ML estimates for possibly hypothetical materials (not calculations).

Within an ML model of the study of adsorption in HSE06+D4 (starting from r2SCAN's structures), the Ba₂Pb₂ZnO₇ (100) surface in P-42₁m, No. 113 is found to have an E_ads(H) from HSE06+D4 of -1.73 eV.

Within ML-RPBE, the La₆GeTe₅ (01-14) surface in P-3m1, No. 164 is found to have an O adsorption energy (RPBE) of -1.49 eV.

Within ML-RPBE, the Mn₅Si (010) surface in Cmmm, No. 65 is found to have a H adsorption energy (RPBE) of -0.49 eV.

Within ML-RPBE, the AuIn₂ (111) surface in Fm-3m, No. 225 is found to have a *NH₃ adsorption energy ΔE from RPBE of -0.33 eV.

The (11-20) surface of TaC2 in P6/mmm was studied in an ML model of the study of adsorption in HSE06+D4 (starting from r2SCAN's structures), where its E_ads(H) from HSE06+D4 equals -0.90 eV.

Within ML-RPBE, the Li₂CaCdSb₂ (010) surface in Pmc2₁, No. 26 is found to have a *CO adsorption energy ΔE from RPBE of -0.25 eV.

Within ML-RPBE, the Eu₂AlInSi₂H₂ (0001) surface in P3m1, No. 156 is found to have a H adsorption energy (RPBE) of -0.15 eV.

Within ML-RPBE, the Sr₅AgAu₃In (001) surface in P4/nmm, No. 129 is found to have an O adsorption energy (RPBE) of -1.19 eV.